Estimates, from a fitted model

ML-estimated band gap [electron volts]:
Cs2YbCu3Te4 = 0.96
AuSF = 1.95
CsCd4In5S12 = 2.40
SrH2I2O5 = 3.39
IAs1.97P0.03Pb2O9 = 3.81
Gd4Ti(SO)4 = 1.11
CsInSn1.75Ge0.25Se6 = 1.91
LiNdV4S12 = 0.92